compound, space group, functional, ρλ along the most favorable axis [×10⁻¹⁶ Ω m²]
Y10Ge3Si3, P-62m, ML-DFT-r2SCAN, 38.6
Ti3ZnO, Cmcm, ML-DFT-r2SCAN, 7.8
Y6TeMoAsS13, P-31m, ML-DFT-r2SCAN, 105
Zr3Sc3Fe14Si6Ni2, #160, ML-DFT-r2SCAN, 27.7
Ca2Sc10Sr, #69, ML-DFT-r2SCAN, 25.8
Al9Co2Nb, #123, ML-DFT-r2SCAN, 15.8
BGe2, #180, ML-DFT-r2SCAN, 15.5
Ni2Sr2Ba3, #12, ML-DFT-r2SCAN, 38.9
Sn7Ir5, #107, ML-DFT-r2SCAN, 25.0
AlHfPt2, #194, ML-DFT-r2SCAN, 12.7
La3Ba5Se8, #166, ML-DFT-r2SCAN, 26.8
Hf2Au6Cu, #164, ML-DFT-r2SCAN, 12.8
GaMgSr2As, #12, ML-DFT-r2SCAN, 24.3
Au5RhIr4, P4/mmm, ML-DFT-r2SCAN, 6.43
Ga4La5, #12, ML-DFT-r2SCAN, 27.2
Pt3Pd4La2Ge, #115, ML-DFT-r2SCAN, 16.9
Ni5Co2Zn9Nb2Ca3, #25, ML-DFT-r2SCAN, 18.1
Ni5TaPoSe, #63, ML-r²SCAN+rVV10, 14.2
Tb6SnAs2Te3, C2/m, ML-r²SCAN+rVV10, 23.9
CaSrCr4In2, R-3m, ML-DFT-r2SCAN, 23.5
In8Au4CaSi, #99, ML-DFT-r2SCAN, 14.4
Pt11Na3B4, #191, ML-DFT-r2SCAN, 15.7
Au16Ru3Cu2Zn, #12, ML-DFT-r2SCAN, 14.1
Ga9Pd2Y3, #71, ML-DFT-r2SCAN, 22.8